La3In–InAlAs2(110) interface / ML-r²SCAN with HSE06 band edges (remark: this method failed a lab check) / ΦBn 0.3 eV
TiRu on diamond(001) / ML-r²SCAN with HSE06 band edges (remark: this method failed a lab check) / ΦBn 4.2 eV
Yb–AlN(0001) interface / ML-r²SCAN with HSE06 band edges (remark: this method failed a lab check) / ΦBn 2.2 eV
Nb3In–Si(111) interface, with Mg segregation / ML-r²SCAN with HSE06 band edges (remark: this method failed a lab check) / ΦBn 0.3 eV
Mo3Ge–InAlP2(110) interface / ML-r²SCAN with HSE06 band edges (remark: this method failed a lab check) / ΦBn 1.0 eV
ErAu2 on Ge(111) / ML-r²SCAN with HSE06 band edges (remark: this method failed a lab check; 4f levels left out) / ΦBn 0.4 eV
Zr2Pd–c-BN(110) interface / ML-r²SCAN with HSE06 band edges (remark: this method failed a lab check) / ΦBn 3.2 eV
ZrNi2Si2–CdSe(000-1) interface / ML-r²SCAN with HSE06 band edges (remark: this method failed a lab check) / ΦBn 0.2 eV
NiBi2–Ge(110) interface / ML-r²SCAN with HSE06 band edges (remark: this method failed a lab check) / ΦBn 0.6 eV
YGa2–GaN(0001) interface / ML-r²SCAN with HSE06 band edges (remark: this method failed a lab check) / ΦBn 1.0 eV
Er3Si5–AlN(10-10) interface / ML-r²SCAN with HSE06 band edges (remark: this method failed a lab check; 4f levels left out) / ΦBn 2.3 eV
Sc5Si3–InAlP2(001) interface / ML-r²SCAN with HSE06 band edges (remark: this method failed a lab check) / ΦBn 0.9 eV
CuGa2 on InAlAs2(001) / ML-r²SCAN with HSE06 band edges (remark: this method failed a lab check) / ΦBn 0.6 eV
Sc3In–Ge(110) interface / ML-r²SCAN with HSE06 band edges (remark: this method failed a lab check) / ΦBn 0.5 eV
ZrGe–GaSb(110) interface / ML-r²SCAN with HSE06 band edges (remark: this method failed a lab check) / ΦBn 0.3 eV
BeCo on Ge(110) / ML-r²SCAN with HSE06 band edges (remark: this method failed a lab check) / ΦBn 0.5 eV